Properties predicted by machine learning for possibly hypothetical materials.

ML-r²SCAN run on a-Zr-Ir (16 at.% Ir, balance Zr) (remark: a learned potential made the glass) finished: density (d) = 8.20 g cm⁻³